Predictions of a model fitted to DFT for known or invented materials.

Ge (111) with an Er₅Si₃ overlayer was studied in ML-r²SCAN with HSE06 band edges (remark: this method failed a lab check; 4f levels left out), where its n-type Schottky barrier equals 0.4 eV.
Within ML-r²SCAN+rVV10, BiHgSe₂Cl (C2/m, no. 12) is found to have an electron band mass of 0.3 m₀.
Within ML-r²SCAN+rVV10, Rh (100)/FeGa₃ (101), fit 2 (remark: this method failed a lab check) is found to have a work of separation per unit area of 4.6 J m⁻².
the In₀.₂₅Ga₀.₇₅As₀.₁₈₇₅Sb₀.₈₁₂₅–In₀.₂₅Al₀.₇₅As₀.₈₇₅Sb₀.₁₂₅ heterointerface, coherently strained to (001)-oriented GaAs₀.₉₃₇₅P₀.₀₆₂₅ was studied in ML-HSE06 with spin–orbit coupling (remark: this method failed a lab check), where its band offset CBM(In₀.₂₅Al₀.₇₅As₀.₈₇₅Sb₀.₁₂₅) − CBM(In₀.₂₅Ga₀.₇₅As₀.₁₈₇₅Sb₀.₈₁₂₅) equals 0.1 eV.
Ba₄AsNI₂ (P2/m, no. 10) was studied in ML-r²SCAN+rVV10, where its electron band mass equals 0.5 m₀.
GaAs/Hg0.3125Mg0.6875S on GaAs(001) was studied in ML-HSE06 with spin–orbit coupling (remark: this method failed a lab check), where its band offset CBM(Hg₀.₃₁₂₅Mg₀.₆₈₇₅S) − CBM(GaAs) equals -0.3 eV.
Within ML-RPBE, the (010) face of Sn₉Sb₆OGe₂ (Cm, no. 8) is found to have a RPBE-calculated adsorption energy E_ads for OH of -0.2 eV.
K₂P₂S₆ (Immm, no. 71) was studied in ML-DFT-r2SCAN, where its shear modulus μ equals 6 GPa.